* Hg3AsSe4I (P63mc): ML-r²SCAN r²SCAN energy gap without spin-orbit interaction 1.47 eV
* Ba13Al9Zn4Ag5 (P4/mmm): ML-r²SCAN lowest plasma frequency ω_p 0.94 eV